Machine-learning estimates, not calculations

ML-estimated r2SCAN+rVV10 predicts that bcc V(100) grown on pyrite-type PdAs<sub>2</sub>(111) has a W<sub>sep</sub> of 3.84 J/m2.
ML-estimated r2SCAN+rVV10 gives tetragonal YSi<sub>2</sub>(103) grown on hexagonal BaAgP(0001) (remark: this method failed a lab check: work of separation) a W<sub>sep</sub> of 0.63 J/m2.
ML-estimated r2SCAN+rVV10 gives trigonal MgCl<sub>2</sub>(0001) grown on trigonal BaMg<sub>2</sub>P<sub>2</sub>(0001) a W<sub>sep</sub> of 0.23 J/m2.
ML-estimated r2SCAN+rVV10 gives Fm-3m KBr(100) on P212121 BeO2H2(001) a W<sub>sep</sub> of 0.41 J/m2.
ML-estimated r2SCAN+rVV10 gives I41/amd Sn(101) on P4/mbm Hf3Ge2(100) a W<sub>sep</sub> of 2.39 J/m2.
ML-estimated r2SCAN+rVV10 predicts that cubic NiAl(110) grown on tetragonal CrO<sub>2</sub>(110) has a W<sub>sep</sub> of 2.21 J/m2.
ML-estimated r2SCAN+rVV10 gives triclinic HfZrO<sub>4</sub>(001) [baddeleyite (001)] grown on orthorhombic K<sub>2</sub>PtS<sub>2</sub>(001) a W<sub>sep</sub> of 0.5 J/m2.
ML-estimated r2SCAN+rVV10 predicts that orthorhombic SrSnO<sub>3</sub>(010) grown on cubic RuS<sub>2</sub>(100) has a W<sub>sep</sub> of 1.15 J/m2.
ML-estimated r2SCAN+rVV10 gives tetragonal LaOCl(001) grown on cubic ScF<sub>3</sub>(110) a W<sub>sep</sub> of 0.79 J/m2.
ML-estimated r2SCAN+rVV10 predicts that Pd(001) on ScN(001) (rock salt structure) (remark: this method failed its lab check) has a W<sub>sep</sub> of 2.07 J/m2.
ML-estimated r2SCAN+rVV10 gives orthorhombic Cr<sub>3</sub>C<sub>2</sub>(101) grown on cubic YPt<sub>3</sub>(100) a W<sub>sep</sub> of 4.28 J/m2.
ML-estimated r2SCAN+rVV10 predicts that hexagonal Hf<sub>5</sub>Ge<sub>3</sub>(0001) grown on trigonal ZrTe<sub>2</sub>(0001) has a W<sub>sep</sub> of 1.62 J/m2.
ML-estimated r2SCAN+rVV10 predicts that CaCu5-type ThIr<sub>5</sub>(11-21) grown on hexagonal Hf<sub>2</sub>S(0001) has a W<sub>sep</sub> of 5.42 J/m2.
ML-estimated r2SCAN+rVV10 predicts that body-centered tetragonal In(001) grown on anti-ThCr2Si2-type La<sub>2</sub>BiO<sub>2</sub>(103) has a W<sub>sep</sub> of 0.84 J/m2.
ML-estimated r2SCAN+rVV10 gives hexagonal AuSn(0001) grown on trigonal SiTe<sub>2</sub>(0001) a W<sub>sep</sub> of 1.09 J/m2.
ML-estimated r2SCAN+rVV10 predicts that fcc Pt(110) grown on hexagonal Sc<sub>5</sub>Ge<sub>3</sub>(0001) has a W<sub>sep</sub> of 5.68 J/m2.